Surrogate-model predictions

[ML-predicted r2SCAN+rVV10] NiSb(10-11) (P6₃/mmc) on top of ScPt(110) (Pm-3m): work of separation = 2.37 J/m^2
[ML-predicted r2SCAN+rVV10] Pmmn RuB2(110) on F-43m GaP(110) (remark: this method failed a lab check: work of separation): work of separation = 2.19 J/m^2
[ML-predicted r2SCAN+rVV10] Ta₂O₅(111) (C2/c) on top of Zr₃GeO₈(001) (I-42m): work of separation = 1.51 J/m^2
[ML-predicted r2SCAN+rVV10] Ni₅Ge₃(100) (C2) on top of ZrTe₂(0001) (P-3m1): work of separation = 1.18 J/m^2
[ML-predicted r2SCAN+rVV10] PtGe(001) (Pnma) on top of Ba₃V₂O₈(01-15) (R-3m) (remark: this method failed a lab check: work of separation): work of separation = 0.88 J/m^2
[ML-predicted r2SCAN+rVV10] YCu₅(0001) (P6/mmm) on top of B₁₃C₂(0001) (R-3m): work of separation = 3.95 J/m^2
[ML-predicted r2SCAN+rVV10] Y₂BiO₂(001) (I4/mmm) on top of HfTe₂(0001) (P-3m1): work of separation = 1.69 J/m^2
[ML-predicted r2SCAN+rVV10] Fd-3m MgCu2(100) on Fm-3m Au(100): work of separation = 2.9 J/m^2
[ML-predicted r2SCAN+rVV10] Y(0001) in contact with Ta₂O₅(111) (B-type pentoxide type) (remark: this method failed a lab check: a work of adhesion's change between two substrates): work of separation = 2.67 J/m^2
[ML-predicted r2SCAN+rVV10] Co₂MnSn(110) (Fm-3m) on top of PdAs₂(110) (Pa-3): work of separation = 2.71 J/m^2
[ML-predicted r2SCAN+rVV10] Pd(111) (Fm-3m) on top of Nb₅Se₄(110) (I4/m): work of separation = 2.48 J/m^2
[ML-predicted r2SCAN+rVV10] Pm-3m TmIn3(111) on P63/mmc Ta3AlC2(0001): work of separation = 3.53 J/m^2
[ML-predicted r2SCAN+rVV10] Pd₄Se(100) (P-42₁c) on top of TaIr₃(110) (Pm-3m): work of separation = 4.8 J/m^2
[ML-predicted r2SCAN+rVV10] In(001) (I4/mmm) on top of YNi₂(110) (Fd-3m): work of separation = 2.64 J/m^2
[ML-predicted r2SCAN+rVV10] Pm-3m Ca3SnO(110) on F-43m CdTe(110): work of separation = 1.42 J/m^2
[ML-predicted r2SCAN+rVV10] NiAl(110) in contact with TiSi(110) (FeB type) (remark: this method has passed no lab check, and failed one on pairs that react): work of separation = 2.71 J/m^2